Properties predicted by machine learning for real and hypothetical materials

ML-HSE06 hybrid DFT run on B₂C₃N₆ (R3̄c, No. 167) finished: estimated band gap = 4.48 eV
ML-r2SCAN+rVV10 run on Co20TaSe42 (P-3) finished: shear modulus = 38.8 GPa